A fitted model's guesses for possibly hypothetical materials (not calculations):

| Crystal | Symmetry | System | Functional | Formation energy E_f [eV] |
|---|---|---|---|---|
| Sc₂V₃Si | No. 194 | neutral vacancy on the vanadium sublattice, V-rich | ML-r²SCAN | 1.8 |
| CuAlAs2 | P-421m | neutral Cu vacancy, Cu-rich | ML-r²SCAN | 0.8 |
| SrMoO₄ | No. 88 | neutral vacancy on the oxygen sublattice, O-rich | ML-r²SCAN | 5.4 |
| Y7NiPd2 | Cmc21 | neutral Pd vacancy, Pd-rich | ML-r²SCAN | 2.3 |
| TiCr₂Pb₄O₁₁ | No. 109 | neutral vacancy on the chromium sublattice, Cr-rich | ML-r2SCAN+U | 7.9 |
| Rb₃Pm₂ErSe₆ | No. 12 | neutral vacancy on the selenium sublattice, Se-rich | ML-r2SCAN+rVV10 | 5.0 |
| RbNaRe₂O₈ | No. 12 | neutral vacancy on the oxygen sublattice, O-rich | ML-r²SCAN | 4.1 |
| Na₃Cd₂Ga₃GeSe₆O₄ | No. 5 | neutral vacancy on the oxygen sublattice, O-rich | ML-r2SCAN+rVV10 | 3.5 |
| HfZrNb₃V₃N₄ | No. 65 | neutral vacancy on the nitrogen sublattice, N-rich | ML-r²SCAN | 3.7 |
| Pr3UN4 | P2/c | neutral N vacancy, N-rich | ML-r²SCAN | 3.9 |
| Zr₄Ga₂N | No. 141 | neutral vacancy on the nitrogen sublattice, N-rich | ML-r²SCAN | 4.2 |
| CaNi₂Si | No. 62 | neutral vacancy on the silicon sublattice, Si-rich | ML-r²SCAN | 3.2 |
| Ta₂V₃P | No. 174 | neutral vacancy on the vanadium sublattice, V-rich | ML-r²SCAN | 2.4 |
| Zr₃TlS | No. 221 | neutral vacancy on the thallium sublattice, Tl-rich | ML-r²SCAN | 2.6 |
| Pt2Hf(CO)8 | I4/mcm | neutral C vacancy, C-rich | ML-r²SCAN | 0.8 |
| Ag₃NbSe₄ | No. 215 | neutral vacancy on the niobium sublattice, Nb-rich | ML-r²SCAN | 5.5 |